Output of a DFT surrogate for real and hypothetical materials

With an ML model of a learned potential, we obtain for amorphous Ge$_{0.27}$Si$_{0.05}$Sb$_{0.25}$Se$_{0.43}$ a volumetric mass density of 4.84 g/cc.